Surrogate-model predictions

estimated HSE gives Mg on the Al site paired with Sr on the Al site in α-Al2O3 a pairing energy for Mg_Al[-1] + Sr_Al[0] ⇌ (Mg_Al-Sr_Al)[-1] (energy cost of separating the pair) of 0.36 eV.

ML-estimated HSE predicts that La on Hf's site next to Te on O's site in monoclinic HfO2 (P21/c) (remark: shallow levels aren't counted) has a transition level ε(-3/-1) measured from the VBM of 5.59 eV.

ML-predicted HSE gives S on the O site paired with Y on the Zr site in m-ZrO2 a pairing energy for E_F at the CBM (energy cost of separating the pair) of 0.12 eV.

surrogate r²SCAN gives the Mo–vacancy pair moving on the C sublattice in 4H-SiC (q=-2) a migration barrier of 4.2 eV.